Estimated by a model fitted to DFT

Q: What does ML-estimated r2SCAN+rVV10 give for Pm-3m NdCd(110) on Cmcm ScGe2(021)?
A: The separation work is 2.19 J/m2.

Q: What does ML-estimated r2SCAN+rVV10 give for tetragonal ZrH<sub>2</sub>(112)/orthorhombic Cu<sub>3</sub>Sn(100)?
A: The separation work is 2.26 J/m2.

Task: estimate the ML-estimated r2SCAN+rVV10 result for tetragonal Mo<sub>2</sub>B(211)/orthorhombic Ag<sub>3</sub>Sn(100).
Answer: separation work 2.73 J/m2

Task: estimate the ML-estimated r2SCAN+rVV10 result for hexagonal MoN(11-20)/hexagonal LiPd(10-11).
Answer: separation work 3.2 J/m2

Q: What does ML-estimated r2SCAN+rVV10 give for a film of Na(110) on SiO<sub>2</sub>(111) (α-cristobalite structure) (remark: this method failed a lab check: a work of adhesion's change between two substrates)?
A: The ideal work of separation (W<sub>sep</sub>) is 1.14 J/m2.

Task: estimate the ML-estimated r2SCAN+rVV10 result for tetragonal TlInTe<sub>2</sub>(110)/tetragonal GeO<sub>2</sub>(100).
Answer: separation work 0.37 J/m2

Q: What does ML-estimated r2SCAN+rVV10 give for orthorhombic SrNbO<sub>3</sub>(010)/TiO<sub>2</sub>(100) [P4<sub>2</sub>/mnm] (remark: this method failed a lab check: work of separation)?
A: The separation work is 1.6 J/m2.

Q: What does ML-estimated r2SCAN+rVV10 give for β′-TaRu(110)/fcc Pt(100)?
A: The separation work is 6.38 J/m2.

Task: estimate the ML-estimated r2SCAN+rVV10 result for trigonal Ti<sub>3</sub>O(0001)/trigonal Sm<sub>2</sub>O<sub>2</sub>S(0001) (remark: this method failed a lab check: work of separation).
Answer: separation work 2.9 J/m2

Task: estimate the ML-estimated r2SCAN+rVV10 result for tetragonal Ga<sub>2</sub>AsP(112) [zincblende (110)]/monoclinic Cu<sub>2</sub>GeSe<sub>3</sub>(010).
Answer: separation work 1.52 J/m2

Task: estimate the ML-estimated r2SCAN+rVV10 result for rhombohedral AgInO<sub>2</sub>(01-12)/PbFCl-type BaHBr(001).
Answer: separation work 0.51 J/m2

Task: estimate the ML-estimated r2SCAN+rVV10 result for Pm-3m LuMg(110) on P-3m1 TiTe2(0001).
Answer: separation work 1.61 J/m2

Task: estimate the ML-estimated r2SCAN+rVV10 result for rhombohedral Bi<sub>3</sub>Se<sub>4</sub>(0001)/hexagonal BaAgP(0001) (remark: this method failed a lab check: work of separation).
Answer: separation work 0.69 J/m2

Q: What does ML-estimated r2SCAN+rVV10 give for tetragonal MoO<sub>2</sub>(100)/cubic V<sub>3</sub>Ge(100)?
A: The separation work is 3.37 J/m2.

Q: What does ML-estimated r2SCAN+rVV10 give for tetragonal Sr<sub>2</sub>TiO<sub>4</sub>(001)/anti-PbCl2-type Cs<sub>2</sub>S(001)?
A: The separation work is 0.32 J/m2.

Q: What does ML-estimated r2SCAN+rVV10 give for 1T'-MoTe<sub>2</sub>(001)/cubic Na<sub>2</sub>Se(111) (remark: this method failed a lab check: work of separation)?
A: The separation work is 0.27 J/m2.